Calculated results with some random noise added

## wurtzite GaN, C occupying one N site directly beside one As atom in place of a host N atom
approximate HSE06 results
complex binding energy, As_N(+1) + C_N(+1) + h⁺ → As_N–C_N(+3): 1.34 eV